Within ML-r²SCAN+rVV10 with HSE06 band edges, Cu(111) on SrHfO3(001) (orthorhombic perovskite structure) is found to have an electron barrier of 2.14 eV.

Within ML-r²SCAN+rVV10 with HSE06 band edges, a CoSi(100) contact on BaSnO3(100) (remark: this method failed a lab check) is found to have an electron barrier of -0.25 eV.

the LaInO3(100) (orthorhombic perovskite structure)–CuPd(110) interface was studied in ML-r²SCAN+rVV10 (remark: this method failed a lab check), where its work of separation equals 1.56 J/m².

Within ML-r²SCAN, a Cu3Mg electrode on a-ZrO2 (remark: a learned potential made the glass) is found to have a unrelaxed work of separation of 1.81 J/m².

Within ML-r²SCAN+rVV10, the rhombohedral Ag2ISe3 (01-12) surface (space group R-3c, no. 167) is found to have a surface energy of 0.36 J/m².

In0.9375Ga0.0625As0.5P0.4375Sb0.0625/MgSeTe (25% Te), (001) orientation, at the in-plane lattice constant of ZnTe was studied in ML-HSE06 + spin-orbit coupling (remark: this method failed a lab check), where its electron barrier from the first layer into the second equals 1.23 eV.

HfTi4O10 (space group C2/m) was studied in ML-G0W0 with spin-orbit coupling, where its estimated band gap equals 3.95 eV.

Within ML-HSE06, monoclinic Rh2Pt2Cu (space group C2/m, no. 12) is found to have an estimated band gap of 0.00 eV.